A fitted model's guesses for real and hypothetical materials:

We ran ML-r2SCAN on YBi₂VO₇ (P2₁/c) and found that its hole effective mass is 3.4 m_e. We ran ML-r2SCAN+rVV10 on Fm-3m Au(111) on P63/mmc AuSn(0001), fit 3 (remark: this method failed a lab check) and found that its work of separation is 2.07 J m-2. We ran ML-r2SCAN on the (210) surface of Zr6Ni7Sn6 (P-4m2) and found that its WF is 4.04 eV. When InGe (P3̄m1) is calculated with ML-r2SCAN, the bulk modulus is 47.6 GPa. We ran ML-r2SCAN+rVV10 on the neutral As vacancy in NaLi₂YAs₂ (P3̄m1) (μ_As at the As-rich limit) and found that its formation energy E_f is 3.93 eV. We ran ML-PBEsol on Nd4Zr3O12 (P-1) and found that its εs is 20.3. We ran ML-r2SCAN+rVV10 on Cd(0001) on top of SrHfO₃(001) (remark: this method failed a lab check) and found that its work of separation is 0.68 J m-2. When SrBi₃Ga₃TiO₁₂ (R3) is calculated with ML-r2SCAN+U, the electron effective mass is 1.83 m_e.